# Values estimated by a neural network for real and hypothetical materials (not simulated directly)

formula; symmetry; system; functional; formation energy [eV]
CoPtH; P4/mmm; neutral Co vacancy, Co-rich; ML-DFT-r2SCAN; 0.84
Ga4AgCa; Cmcm; neutral Va_{Ag} defect, Ag-rich conditions; ML-DFT-r2SCAN; 0.43
Hf2MnS4; Fd-3m; neutral Va_{S} defect, S-rich conditions; ML-DFT-r2SCAN; 4.22
InSrKTe3; Cmcm; neutral Va_{Te} defect, Te-rich conditions; ML-r²SCAN+rVV10; 1.73